Estimates, from a fitted model

# ML-estimated band gap [electron-volts]
Bi0.98La0.02I: 0.31
MgCo2S0.08O3.92: 2.2
B0.25La0.75As: 0.60
Ba0.96Sr0.04ZrO3: 4.9
Nd4Te3S4: 1.3
NdCu0.3Co0.7O2: 1.5
monoclinic Rb3AsGe2Se11 (Cc): 1.8
orthorhombic Ba2Mn0.8Fe0.2Se3 (Pnma): 1.9
Na0.9Li0.1Nd3GeS7 (P63): 2.7
Nd0.04La0.96TaO4: 4.3
AlCdSbTe: 1.8
ZnCeTlTe3: 1.3
ZrO3: 4.7
Ag2HgSiS4: 2.2
TaLaBa2O6: 4.5
ZnHg3(SF2)2: 2.6